All results below come from a machine-learned surrogate that estimates what the named method would give; none is a calculation or measurement. Some random noise has been added.

Note on Si with substitutional Au sitting right next to Mg at a site normally held by Si: pair binding energy (neutral charge states, negative if unbound) with ML-estimated HSE06 is 1.4 eV.
Our ML-estimated r2SCAN estimate of the dopant segregation energy (positive if the dopant prefers the semiconductor interior to every interface site) for the S-on-Si substitution at an interface site in the NiGe/Si(111) stack (remark: an idealized interface) is -1.5 eV.
If ML-estimated HSE06 is used for a complex of the Pt interstitial and P at a site normally held by O at nearest-neighbour separation in rock-salt MgO, the resulting defect binding energy (pair and separate parts all uncharged, positive means bound) is about 4.92 eV.
The pair binding strength (energy by which the neutral pair lies below its separate neutral constituents) obtained with ML-estimated HSE06 for an interstitial Hf atom as a nearest neighbour of interstitial Li in Ge (Fd-3m) is 0.20 eV.
Applied to a single Ti interstitial at the Ge(110) face beneath a layer of ZrNi2Ga (remark: an idealized interface), ML-estimated r2SCAN gives the segregation energy (dopant energy at the best interface site minus that inside the semiconductor) as -3.34 eV.
Turning to a complex of the Bi_O substitutional defect and substitutional S on the O site at nearest-neighbour separation in hafnon, HfSiO4, the ML-estimated HSE06 binding energy (energy released when two neutral defects form a neutral pair) amounts to 0.08 eV.
The predicted bulk-to-interface segregation energy for the amorphous Zr0.6Tm0.4O1.54N0.17/Si(001) heterointerface hosting the S_Si substitutional defect (remark: an idealized interface; a learned potential made the glass), using ML-estimated r2SCAN, is about -2.07 eV.
Checked the ML-estimated r2SCAN interface segregation energy for a single In atom replacing Si at the interface between LaB6 (relaxed from COD 2104747) and Si(111) (remark: an idealized interface) and got -1.8 eV.
We consider silicon containing the Ta_i defect attached to the dopant-decorated vacancy Sn4V, for which the ML-estimated HSE06 capture energy (drop in energy on adding one neutral interstitial to the neutral cluster) is about 1.29 eV.
In ML-estimated HSE06, the pairing energy (isolated neutral defects minus neutral pair, positive if bound) associated with substitutional F on the Ge site and the Co_Ge substitutional defect in adjacent positions in the SiGe, ordered as zinc blende (the real alloy is random) lattice is about 1.3 eV.
Turning to the Ag(111)-on-VSi2(11-21) (C40 structure) interface carrying Cl at a coverage of 0.43 ML (remark: this method has passed no lab check, and failed one on pairs that react), the ML-estimated r2SCAN+rVV10 relaxed film-substrate work of separation amounts to 0.6 J/m2.
At the ML-estimated HSE06 level, the neutral binding energy (referenced to the two isolated neutral defects, positive if pairing is favoured) for Te at a site normally held by Si with Sn occupying one Si site as its nearest neighbour in Si is about 0.64 eV.
Based on ML-estimated HSE06, the defect-defect binding energy for silicon with a single La atom replacing Si sitting right next to interstitial F (remark: all defects neutral) is estimated at 1.9 eV.
Result for a film of Ir(111) on KCl(001) (rock salt structure) with 1.2e15 atoms/cm² of O at the interface (remark: this method failed a lab check: a work of adhesion's change between two substrates), ML-estimated r2SCAN+rVV10 level, interfacial work of separation: 0.3 J/m².
[ML-estimated HSE06] The cumulative binding energy for the vacancy-centred Al2SeV cluster in Ge (Fd-3m) (remark: all defects neutral) is about 3.2 eV.
What does ML-estimated r2SCAN give for the dopant segregation energy (positive if the dopant prefers the semiconductor interior to every interface site) of an interstitial Hf atom at the interface of Ta (bcc) on Ge(111) (remark: an idealized interface)? -2.4 eV.
For substitutional S on the F site in the first coordination shell of one La atom in place of a host Ca atom in CaF2 (Fm-3m), the binding energy (separated minus paired, all defects neutral) at the ML-estimated HSE06 level of theory is 5.23 eV.
